Machine-learning estimates, not calculations

Within ML-hybrid DFT (HSE06), Si on Ge's site next to a vacancy of Si in zinc-blende SiGe in F-43m (an ordered alloy) (remark: shallow levels aren't counted) is found to have a transition level below conduction band (0/-1) of 0.66 eV.